# Output of a DFT surrogate for real and hypothetical materials

Calculations on glassy Al0.74Sr0.26O1.37 with ML-r²SCAN+rVV10 (remark: a learned potential made the glass) yield an elastic modulus of 98 GPa. With ML-r²SCAN+rVV10, we obtain for glassy yttrium aluminum oxynitride (Y0.92Al0.08O0.75N0.5) (remark: a learned potential made the glass) an elastic modulus of 107 GPa.